formula; symmetry; system; theory; remark; result
AgMg2AlTe4; I-42m; Mg on Al's site, in the growth that favours it most; ML-r2SCAN+rVV10 with HSE06 band edges; further charges may be stable; formation energy with Fermi level in mid gap 0.11 eV
K6La2ZrRe2MoN12; P21/c; -; ML-HSE06; -; estimated band gap 2.87 eV
Bi(01-12)–1L-antimonene interface; -; -; ML-r2SCAN+rVV10 with HSE06 band edges; this method failed a lab check; electron barrier 0.72 eV
KRe3O6F10; P-1; -; ML-r2SCAN; -; mean electron mass 31 m_e
AgVS3 (silver vanadium sulfide); Pnma; neutral vacancy on the Ag sublattice, Ag-rich; ML-r2SCAN; -; defect formation energy 0.86 eV
interface between Pb(111) and orthorhombic perovskite-structured SrHfO3(001); -; -; ML-r2SCAN+rVV10 with HSE06 band edges; -; electron barrier 2.07 eV
junction between BaGe0.5Sn0.5O3 and LaGa0.5Al0.5O3 on a (001) BaSn0.5Ge0.5O3 substrate; -; -; an ML model of a dielectric-dependent hybrid + SOC; this method failed a lab check; hole barrier from the first layer into the second -0.32 eV
CaZr2Pt2; I4/mmm; -; ML-r2SCAN; -; energy of formation -0.95 eV/atom